Surrogate-model predictions

formula  functional  remark  result
Ga(001) (Cmce) on a TiAl$_{3}$(101) (I4/mmm) substrate  surrogate r²SCAN+rVV10  -  ideal work of separation (W$_{sep}$) 2.63 J m⁻²
bismuth(0001) deposited on potassium hexachloroplatinate (111)  surrogate r²SCAN+rVV10  this method failed a lab check: work of separation  ideal work of separation (W$_{sep}$) 0.32 J m⁻²
Im-3m Cr(110) on I4/mcm Ta2Si(211)  surrogate r²SCAN+rVV10  -  ideal work of separation (W$_{sep}$) 4.3 J m⁻²
Fm-3m Pt(111) on Pnnm Zr2Se(010)  surrogate r²SCAN+rVV10  -  ideal work of separation (W$_{sep}$) 4.51 J m⁻²
Ga$_{2}$O$_{3}$(0001) (R-3c) on a SrCuAs(0001) (P6$_{3}$/mmc) substrate  surrogate r²SCAN+rVV10  -  ideal work of separation (W$_{sep}$) 1.65 J m⁻²
Pd$_{5}$B$_{2}$(100) (C2/c) on a BaSb$_{2}$O$_{6}$(10-11) (P-31m) substrate  surrogate r²SCAN+rVV10  this method failed a lab check: work of separation  ideal work of separation (W$_{sep}$) 1.2 J m⁻²
Pt(111) (Fm-3m) on a PtF$_{4}$(100) (Fdd2) substrate  surrogate r²SCAN+rVV10  this method failed a lab check: work of separation  ideal work of separation (W$_{sep}$) 1.39 J m⁻²
V$_{3}$Sn(111) (Pm-3n) on a WTe$_{2}$(001) (Pmn2$_{1}$) substrate  surrogate r²SCAN+rVV10  -  ideal work of separation (W$_{sep}$) 1.69 J m⁻²
NiGe(011) covered by K(110)  surrogate r²SCAN+rVV10  this method has passed no lab check, and failed one on pairs that react  separation work 1.23 J m⁻²
Pr$_{2}$O$_{2}$Te(103) (I4/mmm) on a ZnSe$_{2}$(110) (Pa-3) substrate  surrogate r²SCAN+rVV10  -  ideal work of separation (W$_{sep}$) 0.97 J m⁻²
Li$_{3}$PO$_{4}$(110) covered by Pt(001)  surrogate r²SCAN+rVV10  this method failed a lab check: a work of adhesion's change between two substrates  separation work 0.65 J m⁻²
C(111) (Fd-3m) on a SnO$_{2}$(101) (P4$_{2}$/mnm) substrate  surrogate r²SCAN+rVV10  -  ideal work of separation (W$_{sep}$) 4.3 J m⁻²
Cu(110) (Fm-3m) on a Cs$_{2}$Se$_{3}$(110) (Cmc2$_{1}$) substrate  surrogate r²SCAN+rVV10  this method failed a lab check: work of separation  ideal work of separation (W$_{sep}$) 1.06 J m⁻²
Ti(0001) on NaF(110) (rock salt structure)  surrogate r²SCAN+rVV10  this method failed a lab check: a work of adhesion's change between two substrates  separation work 1.41 J m⁻²
SrGd$_{2}$O$_{4}$(001) (Pnma) on a LiZnP(110) (F-43m) substrate  surrogate r²SCAN+rVV10  -  ideal work of separation (W$_{sep}$) 0.73 J m⁻²
PdCoO$_{2}$(01−12) covered by Pt$_{3}$Sn(111)  surrogate r²SCAN+rVV10  this method has passed no lab check, and failed one on pairs that react  separation work 1.85 J m⁻²